Surrogate-model predictions

monoclinic HfO2, nearest-neighbor pair of substitutional Si on the Hf sublattice and substitutional Na on the Hf sublattice by surrogate HSE06 (remark: shallow levels aren't counted) → thermodynamic 0/-1 level above the valence band 0.9 eV